Sr₂Zn₄Ge₃Bi in P4̄m2, No. 115 was studied in ML-DFT (r2SCAN), where its shear modulus of elasticity equals 27.6 GPa.
Ta3Be3ZnFe7 in P-62m was studied in ML-DFT (r2SCAN), where its shear modulus of elasticity equals 82 GPa.
Within ML-DFT (r2SCAN), YNiAl₂ in R3̄m, No. 166 is found to have a shear modulus of elasticity of 64 GPa.
Within ML-DFT (r2SCAN), NbIr₂Pt in P4/mmm, No. 123 is found to have a shear modulus of elasticity of 173 GPa.